Compound  Theory  Remark  Work of separation [J/m²]
cubic Fe(100) on a cubic C(111) substrate  ML-r²SCAN+rVV10  this method failed a lab check  5.60
Pm-3m Mg3NF3(100) on Cmce P(010)  ML-r²SCAN+rVV10  this method failed a lab check  0.43
rhombohedral Bi(0001) on a trigonal B2O3(01-11) substrate  ML-r²SCAN+rVV10  this method failed a lab check  0.18
Pm-3m KMgF3(100) on F-43m AlAs(110)  ML-r²SCAN+rVV10  this method failed a lab check  0.51
monoclinic HfZrO4(001) [ferroelectric hafnia (100)] on a cubic YNiBi(110) substrate  ML-r²SCAN+rVV10  this method failed a lab check  1.56
Pnnm OsAs2(101) on Cmcm Sr3Sn2O7(100)  ML-r²SCAN+rVV10  this method failed a lab check  0.95
cubic InP(110) on a tetragonal Bi2O2Te(103) substrate  ML-r²SCAN+rVV10  this method failed a lab check  0.76
R-3 MgTiO3(01-12) on R-3c InF3(0001)  ML-r²SCAN+rVV10  this method failed a lab check  1.54
trigonal Tm2O2S(01-11) on a tetragonal GeO2(100) substrate  ML-r²SCAN+rVV10  this method failed a lab check  0.72
orthorhombic Hf3AlN(001) on a hexagonal CdSe(10-10) substrate  ML-r²SCAN+rVV10  this method failed a lab check  1.75
hexagonal AuSn(0001) on a hexagonal BaAgP(0001) substrate  ML-r²SCAN+rVV10  this method failed a lab check  1.29
P42/mnm RuO2(100) on P63mc AlN(10-10)  ML-r²SCAN+rVV10  this method failed a lab check  2.28
P21/m MoTe2(001) on C2/m In2Si2O7(110)  ML-r²SCAN+rVV10  this method failed a lab check  0.39
C15 YRh2(110) on a cubic SrS(100) substrate  ML-r²SCAN+rVV10  this method failed a lab check  1.36
cubic TaN(100) on a tetragonal Rb2HgO2(001) substrate, fit 2  ML-r²SCAN+rVV10  this method failed a lab check  0.29
Pm-3m Ni3Ge(100) on C2/c CaAl4O7(100)  ML-r²SCAN+rVV10  this method failed a lab check  1.13